A fitted model's guesses for materials that may not exist (not simulated directly):

* a-Si0.71Y0.13Ti0.08Al0.08O1.9: an ML model of a learned potential density 2.63 g/cm³
* lanthanum gadolinium indium telluride LaGd15InTe22 (C2/m): ML-DFT-r2SCAN formation energy -1.63 eV per atom
* monolayer PdSe2 on Ru(10-11): ML-r2SCAN+rVV10 unrelaxed work of separation 4.43 J/m²
* Pb in Pt at 800 K: ML-DFT-r2SCAN free energy of segregation to grain boundaries -0.55 eV